Surrogate-model predictions

compound; theory; remark; work of separation W_sep [J m⁻²]
Cu(001) on MoB2(10−14) (rhombohedral MoB2 structure); ML-estimated r2SCAN+rVV10; this method has passed no lab check, and failed one on pairs that react; 3.19
cubic CrN (100)/tetragonal BaCu₂O₂ (001) interface; ML-estimated r2SCAN+rVV10; -; 1.37
B₂₇-TiB (001)/marcasite-type CuSe₂ (101) interface; ML-estimated r2SCAN+rVV10; -; 3.9
tetragonal AlInAs₂ (001) [zincblende (100)]/tetragonal BaTiO₃ (110) interface; ML-estimated r2SCAN+rVV10; -; 0.8
orthorhombic IrSi (101)/cubic LaP (100) interface; ML-estimated r2SCAN+rVV10; this method failed a lab check: work of separation; 1.83
P63/mmc Ti(10-10) on I4/mmm ZrH2(101); ML-estimated r2SCAN+rVV10; -; 3.17
P21/c Mg3P2O8(011) on P63mc AlN(11-20); ML-estimated r2SCAN+rVV10; -; 0.99
Fm-3m TaN(100) on I41/amd TbVO4(110); ML-estimated r2SCAN+rVV10; this method failed a lab check: work of separation; 1.62
C49 ZrSi₂ (001)/monoclinic HgCdO₂ (11-1) interface; ML-estimated r2SCAN+rVV10; this method failed a lab check: work of separation; 2.18
P63/mmc Nb4AlC3(0001) on Pm-3m NdHg(110); ML-estimated r2SCAN+rVV10; -; 2.75
cubic KBr (100)/tetragonal GeO₂ (100) interface; ML-estimated r2SCAN+rVV10; -; 0.31
L10 NbIr (100)/tetragonal KInTe₂ (211) interface; ML-estimated r2SCAN+rVV10; this method failed a lab check: work of separation; 2.12